{"formula": "P4/nmm BiOF(001) on I-42d CuGaSe2(101), fit 2", "xc": "ML-r2SCAN+rVV10 with HSE06 band edges", "band offset VBM(BiOF) − VBM(CuGaSe2) [eV]": -2.80}
{"formula": "SiC (100) (F-43m)/LaBO3 (101) (Pnma) heterostructure", "xc": "ML-r2SCAN+rVV10 with HSE06 band edges", "band offset VBM(SiC) − VBM(LaBO3) [eV]": 3.02}
{"formula": "MgF2 (100) (P42/mnm)/BaNiO3 (10-10) (P63/mmc) heterostructure", "xc": "ML-r2SCAN+rVV10 with HSE06 band edges", "band offset VBM(MgF2) − VBM(BaNiO3) [eV]": -4.53}
{"formula": "Si (111) (Fd-3m)/CdS (10-10) (P63mc) heterostructure", "xc": "ML-r2SCAN+rVV10 with HSE06 band edges", "band offset VBM(Si) − VBM(CdS) [eV]": 1.42}